ML estimates.

* yttrium gallium telluride Y2GaTe in Cmcm: ML-r²SCAN+rVV10 Fermi-surface rms average of vF 4.07 ×10⁵ m/s